Estimated by a model fitted to DFT

[ML-predicted HSE06] diamond cubic Si (Fd-3m), interstitial Na atom as a nearest neighbour of interstitial Cu: fixed-charge binding energy (q = +2) = -0.23 eV
[surrogate HSE06] α-Al2O3 (R-3c), Re replacing an Al atom beside a Re_Al substitution: binding energy (positive if they attract) (between neutral defects) = 1.33 eV